Pm-3m TmAu(110) on top of P42/mnm titanium dioxide (100) by ML-r2SCAN+rVV10 (remark: this method failed a lab check) -> interface separation energy 2.19 J m⁻²
Na3BrTiO3 [R3c, no. 161], S substitutional on Br (S_{Br}) by ML-DFT-HSE06 (remark: further charges may be stable) -> (0/−) CTL above the VBM 2.24 eV
CaBe(SH)4 [I41/acd, no. 142] by ML-DFT-r2SCAN -> electron effective mass 1.05 mₑ
LaCo5Sb2 [R-3m, no. 166], (0001) surface plane by an ML model of the study of adsorption in HSE06+D4 (starting from r2SCAN's structures) -> energy of adsorption of oxygen from D4-corrected HSE06 -1.32 eV
diarsenic tritelluride (As2Te3) [P-31c, no. 163], (0001) surface plane by ML-r2SCAN+D4 -> surface formation energy 0.13 J m⁻²
GaAs0.3125P0.6875/gallium antimonide heterojunction, coherently strained to (001)-oriented GaAs by ML-HSE06+SOC (remark: this method failed a lab check) -> conduction band offset ΔEc (positive if lower in GaAs0.3125P0.6875) 0.00 eV
Pnma sodium pentasulfide (110)/P-3m1 Li2CeP2(0001) by ML-r2SCAN+rVV10 with HSE06 band edges -> valence band offset ΔEv (positive if lower in Li2CeP2) -0.99 eV
lead titanate/Ba0.5Ca0.5SnO3 heterojunction, coherently strained to (001)-oriented PrScO3 by an ML model of a dielectric-dependent hybrid+SOC (remark: this method failed a lab check) -> conduction band offset ΔEc (positive if lower in PbTiO3) -0.04 eV